Within ML-r2SCAN+rVV10, amorphous Fe81P9Y10 oxide (remark: a learned potential made the glass) is found to have a modulus of elasticity of 93 GPa. MoTi3B4 [Amm2] was studied in ML-r2SCAN, where its bulk modulus B0 equals 245 GPa. orthorhombic LaRhO3(001) deposited on orthorhombic Ba3P4(100) was studied in ML-r2SCAN+rVV10 with HSE06 band edges, where its hole barrier from LaRhO3 into Ba3P4 equals -0.9 eV. Within ML-r2SCAN, PdPt2Au9 [P6/mmm] is found to have a shear modulus G of 28 GPa. VZn35O36 [Cm] was studied in ML-r2SCAN, where its predicted bandgap energy equals 0.0 eV. Within ML-r2SCAN+rVV10, ZrNaRb3Se4 [Pnnm] is found to have a predicted bandgap energy of 2.9 eV. Within ML-HSE06, Zn2CaBa4K4O15 [P-1] is found to have an E_f of -1.6 eV/atom. ZrBa5N4Cl2 [Amm2] was studied in ML-r2SCAN, where its ion-clamped dielectric constant equals 5.1. GdCsSe4 [P4/nbm] was studied in ML-r2SCAN+rVV10 (remark: without LO-TO splitting), where its ω_max(Γ) equals 258 cm⁻¹. Within ML-r2SCAN+rVV10, a tetragonal Sr4P2O(101)/cubic Cu(110) junction, lattice match 2 (remark: this method failed a lab check) is found to have an ideal work of separation (W_sep) of 1.7 J m⁻². Within ML-r2SCAN+rVV10, a-Hf0.58Y0.25Mg0.17Ox (remark: a learned potential made the glass) is found to have a formation energy E_f of -3.7 eV/atom. a-La-Si-O-N (cation ratio La:Si = 57:43, N/(N+O) = 0.4) was studied in ML-r2SCAN (remark: a learned potential made the glass), where its energy of formation equals -2.6 eV/atom. Within ML-r2SCAN, Mg7Be3CoIrS13 [Imma] is found to have a bulk modulus B0 of 86 GPa. Li on Zn's site in Cd2ZnSe3 [Imm2] (in the growth that favours it most) was studied in ML-r2SCAN+rVV10 with HSE06 band edges (remark: further charges may be stable), where its energy of defect formation with the Fermi level at the gap centre equals 0.2 eV. Within ML-r2SCAN+rVV10 with HSE06 band edges, As on the In site (As_In) in indium arsenide [F-43m] (defect formation energy minimized over growth conditions) (remark: further charges may be stable) is found to have an energy of defect formation with the Fermi level at the gap centre of 1.0 eV. monolayer ZrNCl on Sn(101) was studied in ML-r2SCAN+rVV10, where its unrelaxed W_sep equals 0.3 J m⁻². Within ML-r2SCAN, TaNi5 [Cmmm] is found to have a ħω_p of 3.3 eV. RuCrLaO6 [P-1] was studied in ML-r2SCAN+U (remark: without LO-TO splitting), where its ω_max(Γ) equals 730 cm⁻¹. Within an ML model of a dielectric-dependent hybrid + spin-orbit coupling, KTa0.25Nb0.75O3/BiAl0.25Sc0.75O3 on SrTiO3(001) (remark: this method failed a lab check) is found to have an electron barrier from KTa0.25Nb0.75O3 into BiAl0.25Sc0.75O3 of 1.3 eV. IrY4Te [Pnma] was studied in ML-r2SCAN, where its intrinsic resistivity at 300 K equals 166 μΩ cm. Within ML-r2SCAN+rVV10 on a learned potential's paths, Sr migration by the interstitial mechanism in Sr3GeO [P4cc] (charge: 2, path: the easiest) is found to have a migration energy of 0.1 eV. Within ML-r2SCAN+rVV10 with HSE06 band edges, interstitial N (N_i) in WNdN3 [Pca2_1] (remark: further charges may be stable; 4f levels left out) is found to have a trap level Et − Ev (0/-) of 1.4 eV. Within ML-r2SCAN and r2SCAN+rVV10, AlIn2LaS6 [C2/c] is found to have a static relative permittivity of 12. Within ML-r2SCAN, Ce2CaTe2F4 [I4/mmm] is found to have an effective mass of electrons of 1.1 m₀.